At the ML-hybrid DFT (HSE06) level, SnY4S4 [C2/m, no. 12] shows an estimated band gap of 0.00 eV.

At the ML-r2SCAN+U level, Mo3MnZnO8 [P63mc, no. 186] shows an estimated band gap of 2.00 eV.

According to ML-DFT (r2SCAN), Sn4Zr2Y3 [C2/m, no. 12] has a plasma frequency of 2.06 eV.

At the ML-DFT (r2SCAN) level, Au2Pd5BiCuCa8 [P4/mmm, no. 123] shows a bulk modulus of 56 GPa.